Surrogate-model predictions

When a palladium monotelluride (10-11)/Sr<sub>3</sub>SiO(100) stack is calculated with ML-estimated r2SCAN+rVV10 (remark: this method failed a lab check: work of separation), the separation work is 1.52 J m⁻².
When AgMg(110) on KBr(001) (rock salt structure) is calculated with ML-estimated r2SCAN+rVV10 (remark: this method failed a lab check: a work of adhesion's change between two substrates), the ideal work of separation (W<sub>sep</sub>) is 0.35 J m⁻².
When a silicon disulfide (010)/Ca<sub>2</sub>PI(10-14) stack is calculated with ML-estimated r2SCAN+rVV10, the separation work is 0.23 J m⁻².
When a terbium arsenide (100)/YCuS<sub>2</sub>(100) stack is calculated with ML-estimated r2SCAN+rVV10 (remark: this method failed a lab check: work of separation), the separation work is 0.69 J m⁻².
We ran ML-estimated r2SCAN+rVV10 on a Pt<sub>3</sub>Si(11-1)/niobium ditelluride (20-1) stack and found that its separation work is 1.24 J m⁻².
We ran ML-estimated r2SCAN+rVV10 on a La<sub>4</sub>Ti<sub>3</sub>O<sub>12</sub>(0001)/gadolinium scandate (110) stack and found that its separation work is 2.02 J m⁻².
When chromium(110) on an ilmenite-type magnesium titanate (10−14) substrate is calculated with ML-estimated r2SCAN+rVV10 (remark: this method failed a lab check: a work of adhesion's change between two substrates), the ideal work of separation (W<sub>sep</sub>) is 1.84 J m⁻².
We ran ML-estimated r2SCAN+rVV10 on a body-centered cubic tungsten(100)/Pd<sub>13</sub>Te<sub>3</sub>(100) stack and found that its separation work is 5.42 J m⁻².
We ran ML-estimated r2SCAN+rVV10 on a diniobium carbide (011)/titanium(10-11) stack and found that its separation work is 4.14 J m⁻².
When a LaZn<sub>5</sub>(0001)/titanium dioxide (101) (P4<sub>2</sub>/mnm) stack is calculated with ML-estimated r2SCAN+rVV10 (remark: this method failed a lab check: work of separation), the separation work is 1.55 J m⁻².
When rhodium(111) on a titanium dioxide (100) (rutile type) substrate is calculated with ML-estimated r2SCAN+rVV10 (remark: this method failed a lab check: a work of adhesion's change between two substrates), the ideal work of separation (W<sub>sep</sub>) is 1.14 J m⁻².
We ran ML-estimated r2SCAN+rVV10 on a magnesium hydride (110)/Cs<sub>2</sub>P<sub>3</sub>(111) stack and found that its separation work is 0.4 J m⁻².